crystal & method & remark & conduction band offset ΔE$_c$ (positive if lower in the first layer) [eV] \\
\hline
YInO3/BaZr0.5Ti0.5O3 on LaScO3(001) & an ML model of a dielectric-dependent hybrid+SOC & this method failed a lab check & -0.83 \\